# Estimates from a network trained on simulations

ML-HSE06 run on Ag2Al2SeTe3 [C2, #5], antisite Se on the Al sublattice (remark: further charges may be stable) finished: trap level Et − Ev (0/1+) = 0.41 eV